- beryllium molybdate (BeMoO₄) in No. 152, neutral vacancy on the Mo sublattice, molybdenum chemical potential at its upper limit: ML-r2SCAN energy of formation 12.2 eV
- junction between Sr₀.₅Ca₀.₅HfO₃ and SrZr₀.₂₅Sn₀.₇₅O₃ on KTaO₃(001): an ML model of a dielectric-dependent hybrid with spin–orbit coupling (remark: this method failed a lab check) hole barrier from Sr₀.₅Ca₀.₅HfO₃ into SrZr₀.₂₅Sn₀.₇₅O₃ 0.2 eV
- junction between ZnSe and In₀.₁₈₇₅Al₀.₁₈₇₅Ga₀.₆₂₅P on GaAs(001): ML-HSE06 with spin–orbit coupling (remark: this method failed a lab check) electron barrier from ZnSe into In₀.₁₈₇₅Al₀.₁₈₇₅Ga₀.₆₂₅P 0.1 eV
- LaYScAlO₆ in No. 4: ML-r2SCAN optical permittivity ε_opt 4.3
- HfCuGe(110) slab in No. 139: ML-r2SCAN specific surface energy 1.7 J m-2
- Tb₃Co₂Zn₄ in No. 12: ML-r2SCAN (remark: 4f levels left out) estimated band gap 0.0 eV
- RbCu2VS4 in Ama2, Mg on Cu's site, in the growth that favours it most: ML-r2SCAN with HSE06 band edges (remark: further charges may be stable) formation energy with the Fermi level at midgap 1.1 eV
- Ti₂Zn₂RhC₃N₄ in No. 189: ML-r2SCAN heat of formation -0.5 eV per atom
- amorphous Al₀.₆₅Si₀.₂₁Ti₀.₁₄O₁.₆₈: ML-r2SCAN with HSE06's shift (remark: a learned potential made the glass; this method failed a lab check) estimated Tauc gap 4.4 eV
- Ca6RhSb2 in P-62m: ML-r2SCAN shear elastic modulus 24 GPa
- a-Zr₀.₆Ge₀.₄O₂/GaP insulator-semiconductor interface: ML-r2SCAN with hybrid band edges (remark: a learned potential made the glass; this method failed a lab check) electron barrier height 1.1 eV
- body-centered cubic platinum, dilute Ga impurity: ML-r2SCAN E_sol relative to the pure solute element -1.9 eV
- Cu₂GaAlO₄ in No. 164, Hf incorporated on the Al sublattice: ML-r2SCAN with HSE06 band edges (remark: further charges may be stable) E(+/0) - E_VBM 2.8 eV
- amorphous Si77Mo23 oxide: ML-r2SCAN with HSE06's shift (remark: a learned potential made the glass; this method failed a lab check) estimated Tauc gap 4.5 eV
- In₇Sb in No. 225: ML-r2SCAN heat of formation 0.0 eV per atom
- Ni3InAsS2 in R-3m: ML-r2SCAN shear elastic modulus 37 GPa